Estimated by a model fitted to DFT

When a cubic YNi2(100)/rhombohedral Sb2TeSe2(0001) junction is calculated with estimated r2SCAN+rVV10 (remark: this method failed a lab check: work of separation), the work of separation per unit area is 2.28 J/m².